Machine-learning estimates, not calculations

formula & space group & case & theory & rate-limiting migration barrier [eV] \\
\hline
Al2O3 & R-3c & W_Al + V_Al complex, q = -2, corundum & estimated r2SCAN & 2.9 \\